Calculated results with some random noise added

approximate HSE06 hybrid DFT gives Cl migration by the interstitial mechanism in SiC (P63mc) (4H, charge +1) a migration barrier (within the (0 0 1) plane) of 1.94 eV.
approximate r2SCAN meta-GGA gives Mo(i) diffusion in zinc-blende GaP (No. 216) (q=0) (remark: If the spin changes on the way, to 4 unpaired electrons, the barrier in r2SCAN could be as low as 1.72 eV; If the spin changes on the way, to 4 unpaired electrons, the barrier in HSE06 could be as low as 1.74 eV; If the spin changes on the way, to 2 unpaired electrons, the barrier in r2SCAN in the smaller cell could be as low as 2.10 eV) a migration barrier (in all three dimensions) of 2.2 eV.
approximate HSE06 hybrid DFT gives W migration by the interstitial mechanism in Al2O3 (C2/m) (θ-phase, charge +2, unpaired electrons: 2) a migration barrier (along [0 1 0]) of 1.38 eV.